A fitted model's guesses for possibly hypothetical materials (not calculations):

trigonal Er2O2Se(01-11) on top of triclinic Ca2V2O7(001); ML-r2SCAN+rVV10 with HSE06 band edges (remark: 4f levels left out); valence offset (film less substrate) 3.04 eV
P-3m1 SnSe2(0001) on F-43m CdTe(110); ML-r2SCAN+rVV10 with HSE06 band edges; valence offset (film less substrate) -0.80 eV